Rough figures, taken from calculations and perturbed at random

Within approximate HSE06, a nearest-neighbor pair of a F_C substitution and a C atom occupying a Si site in 4H-SiC is found to have a neutral complex dissociation energy of 1.79 eV.
C substituting for Ge as a nearest neighbour of As occupying one Ge site in diamond-cubic Ge was studied in approximate HSE06, where its pair binding energy at total charge 0 equals -0.6 eV.